Surrogate-model predictions

Calculations on Ag on Zn's site next to Fe on Zn's site in zinc-blende ZnS [F-43m] with ML-estimated HSE06 yield a pair binding energy (Ag$_{Zn}$ (q = -1) + Fe$_{Zn}$ (q = 0) → (Ag$_{Zn}$–Fe$_{Zn}$) (q = -1), positive means attraction) of 0.09 eV.